# A fitted model's guesses for real and hypothetical materials (not calculations)

| Compound | Space group | Functional | Result |
|---|---|---|---|
| Al<sub>2</sub>Fe<sub>5</sub>Ir<sub>3</sub>Mg<sub>3</sub>Sr | Pmmm, No. 47 | ML-r2SCAN meta-GGA | interband part of Im ε(ω) at a photon energy of 5 eV 5.99 |
| Bi<sub>5</sub>Cu<sub>3</sub>Sn | P2/m, No. 10 | ML-r2SCAN meta-GGA | theoretical density 9.7 g/cm3 |
| Ga<sub>2</sub>GeSr<sub>2</sub> | C2/m, No. 12 | ML-r2SCAN meta-GGA | P-wave velocity V<sub>P</sub> 4.16 km/s |
| Ba<sub>2</sub>MgWO<sub>6</sub>(111) (Fm-3m)/MoSe<sub>2</sub>(0001) (P6<sub>3</sub>/mmc) junction | - | ML-r2SCAN+rVV10 with HSE06 band edges | conduction-band offset (Ba<sub>2</sub>MgWO<sub>6</sub> minus MoSe<sub>2</sub>) 2.91 eV |
| Au<sub>12</sub>Ba<sub>2</sub>Mn<sub>3</sub>Se<sub>32</sub>V<sub>2</sub>Zn<sub>3</sub> | F-43m, No. 216 | ML-r2SCAN meta-GGA | largest phonon band gap 29 cm-1 |
| FS<sub>4</sub>Ti<sub>3</sub> | P6<sub>3</sub>/mmc, No. 194 | ML-r2SCAN+rVV10 | shear wave velocity 3.43 km/s |
| HfNSbTi | P-3m1, No. 164 | ML-r2SCAN meta-GGA | unscreened Drude plasma frequency ħω_p 4.04 eV |
| Ag<sub>4</sub>CrZn<sub>3</sub> | Imm2, No. 44 | ML-r2SCAN meta-GGA | Debye-averaged speed of sound 2.09 km/s |